Surrogate-model predictions

BiPO4(10-10) [P3121] covered by RuSb2(101) [Pnnm] by ML-estimated r2SCAN+rVV10 → work of separation 0.8 J/m²
Fd-3m LuRh2(111) on Fm-3m ZrB12(111) by ML-estimated r2SCAN+rVV10 → work of separation 5.9 J/m²
Fm-3m DyH2(110) on Pm-3m HoTl(111) by ML-estimated r2SCAN+rVV10 → work of separation 1.5 J/m²
BaAgP(10-12) [P63/mmc] covered by HoTe(100) [Fm-3m] by ML-estimated r2SCAN+rVV10 (remark: this method failed a lab check: work of separation) → work of separation 1 J/m²
Tm2O2S(0001) [P-3m1] covered by TiSi2(001) [Fddd] by ML-estimated r2SCAN+rVV10 (remark: this method failed a lab check: work of separation) → work of separation 1.5 J/m²
Ta5B6(111) [Cmmm] covered by Y2BiO2(103) [I4/mmm] by ML-estimated r2SCAN+rVV10 → work of separation 2.3 J/m²
Ag2SO4(011) [Fddd] covered by HfGeTe4(010) [Cmc21] by ML-estimated r2SCAN+rVV10 → work of separation 0.4 J/m²
Zn(10-10) [P63/mmc] covered by Ta2B(101) [I4/mcm] by ML-estimated r2SCAN+rVV10 → work of separation 3.3 J/m²
InGaSb2(100) [P-4m2] [zincblende (110)] covered by Cr2O3(0001) [R-3c] by ML-estimated r2SCAN+rVV10 → work of separation 1.1 J/m²
HfO2(010) [Pbca] covered by LiBr(110) [Fm-3m] by ML-estimated r2SCAN+rVV10 → work of separation 1.3 J/m²
TiO2(112) [I41/amd] covered by ScSe(100) [Fm-3m] by ML-estimated r2SCAN+rVV10 (remark: this method failed a lab check: work of separation) → work of separation 1.6 J/m²
I41/amd Sn(101) on Imm2 Cu2SnTe3(010) by ML-estimated r2SCAN+rVV10 → work of separation 0.6 J/m²
W(110) [Im-3m] covered by TiTc(100) [Pm-3m] by ML-estimated r2SCAN+rVV10 → work of separation 5.9 J/m²
F-43m InSb(110) on C2/m HgCdO2(100) by ML-estimated r2SCAN+rVV10 → work of separation 0.8 J/m²
ErAs(100) [Fm-3m] covered by Pt3Si(10-1) [C2/m] by ML-estimated r2SCAN+rVV10 → work of separation 2.1 J/m²
Imm2 Cu2SnTe3(010) on R-3m RbTbSe2(10-14) by ML-estimated r2SCAN+rVV10 (remark: this method failed a lab check: work of separation) → work of separation 0.4 J/m²